According to ML-r2SCAN+rVV10, a TaSi₂ (0001)/MgF₂ (101) junction (remark: this method failed a lab check) has an ideal work of separation of 0.81 J m-2.
At the ML-r2SCAN level, a dilute Zr impurity in A15 W shows a ΔH_sol (elemental solute reference) of 0.54 eV.
At the ML-HSE06 level, Gd₅Nd₃O₁₂ (R-3, no. 148) (remark: 4f levels left out) shows an estimated Eg of 5.18 eV.
According to ML-r2SCAN, amorphous Al48B27Si25 oxynitride with 36% N (remark: a learned potential made the glass) has a DC dielectric constant of 7.21.
According to ML-r2SCAN, Lu₂Ag₂Ti₃O₁₀ (I4/mmm, no. 139) has an E_form of -2.90 eV per atom.
At the ML-r2SCAN with HSE06 band edges level, zirconium at the yttrium position in YAgSe₂ (P2₁2₁2₁, no. 19) (remark: further charges may be stable) shows a trap level Et − Ev (+/0) of 1.38 eV.
At the ML-r2SCAN with hybrid band edges level, the interface between amorphous In₀.₈Ta₀.₂O₁.₇ and Si (remark: a learned potential made the glass; this method failed a lab check) shows a ΔEc (insulator relative to the semiconductor) of -0.87 eV.
At the ML-r2SCAN level, CuBe₂SbS₄ (C2/c, no. 15) (calculated at 300 K) shows a lattice contribution to thermal conductivity in the isotopically pure limit of 4.0 W/m·K.
According to ML-r2SCAN, a neutral germanium monovacancy in Ca₂SnGeN₄ (Pmn2₁, no. 31) (germanium-rich environment) has a defect formation enthalpy ΔHf of 5.17 eV.
At the ML-HSE06 with spin–orbit coupling level, Al0.6875Ga0.3125As/In0.125Al0.625Ga0.25As0.5Sb0.5 on GaAs(001) (remark: this method failed a lab check) shows a CBO (second layer relative to the first layer) of -0.09 eV.
At the ML-r2SCAN+rVV10 level, a TiIr₃ (100)/Ra (110) junction (remark: this method failed a lab check) shows an ideal work of separation of 2.49 J m-2.
At the ML-r2SCAN level, La₃PtGa₃Sn₂ (P-62m, no. 189) shows a plasma energy of 3.02 eV.
According to ML-r2SCAN+rVV10, a-Ge₂₈As₁₅Te₅₇ (remark: a learned potential made the glass) has a formation energy per atom of 0.07 eV per atom.
According to ML-r2SCAN, KLi₂LaAs₂ (P-3m1, no. 164) has an E_form of -1.12 eV per atom.
At the ML-r2SCAN level, InAs (110) covered by Zr₂Cu shows an interface energy E_int of -0.88 J m-2.
According to ML-r2SCAN+rVV10, a-Ge₃₄Sb₂₂Se₄₄ (remark: a learned potential made the glass) has an elastic modulus of 28.6 GPa.
According to ML-HSE06 with spin–orbit coupling, the In₀.₁₂₅Al₀.₈₁₂₅Ga₀.₀₆₂₅N/AlP heterojunction (substrate: GaN(10−10)) (remark: this method failed a lab check) has a CBO (second layer relative to the first layer) of -0.52 eV.
According to ML-r2SCAN with HSE06 band edges, calcium at the lanthanum position in La₂(SeO₃)₃ (Pnma, no. 62) (at the defect's most favorable μ limit) (remark: further charges may be stable) has a formation energy for EF in the middle of the band gap of -0.03 eV.
According to ML-r2SCAN+rVV10, Li₂Cr₂O₇ (Fdd2, no. 43) (calculated at 300 K) has a lattice contribution to thermal conductivity in the isotopically pure limit of 1.13 W/m·K.
According to ML-r2SCAN, Ti₁₁InGeN₉ (Fm-3m, no. 225) (remark: without LO-TO splitting) has a highest-frequency Γ mode without LO–TO splitting of 627 cm-1.
At the ML-r2SCAN+rVV10 level, a-Sn₉Ge₆₄Si₁₁S₁₆ (remark: a learned potential made the glass) shows a volumetric mass density of 4.71 g cm⁻³.
At the ML model of the study of adsorption in HSE06 (starting from r2SCAN's structures) level, the (010) surface of K3BiO (Cm) shows a ΔE_ads(CO) at the HSE06 level of -0.51 eV.
At the ML-r2SCAN level, Ti₈Hf₅O₃ (R-3m, no. 166) shows a K0 of 142 GPa.
According to ML-r2SCAN+rVV10, a-W₁₂As₁₄Se₇₄ (remark: a learned potential made the glass) has an elastic modulus of 16.3 GPa.
According to ML-HSE06, a-Ge₃₄S₆₆ (remark: a learned potential made the glass) has an estimated bandgap energy with band tails omitted of 2.97 eV.
At the ML-r2SCAN with HSE06 band edges level, magnesium at the yttrium position in Y₂SiO₅ (C2/c, no. 15) (remark: further charges may be stable) shows a trap level Et − Ev (0/-) of 1.66 eV.
According to ML-r2SCAN on a learned potential's paths, Znᵢ diffusion in Zn₃W₂ (Fd-3m, no. 227) (path: the easiest) has an activation barrier for hopping of 0.20 eV.
According to ML-r2SCAN, the amorphous Al₂O₃/Ta₃Mo interface (remark: a learned potential made the glass) has a work of adhesion Wad for rigid separation of 2.92 J m-2.
At the ML-r2SCAN+rVV10 level, an Al (111)/TiGe₂ (111) junction (remark: this method failed a lab check) shows an ideal work of separation of 1.63 J m-2.
According to ML-r2SCAN+rVV10, amorphous B76Ti21Si3 oxide (remark: a learned potential made the glass) has a formation energy per atom of -2.69 eV per atom.
According to ML-r2SCAN with hybrid band edges, the interface between amorphous Si₀.₉Sn₀.₁O₁.₁₆N₀.₅ and GaN (remark: a learned potential made the glass; this method failed a lab check) has a ΔEc (insulator relative to the semiconductor) of 2.27 eV.
At the ML-r2SCAN+rVV10 level, ZnMg₃SbF₅ (Pmn2₁, no. 31) shows an estimated Eg of 0.98 eV.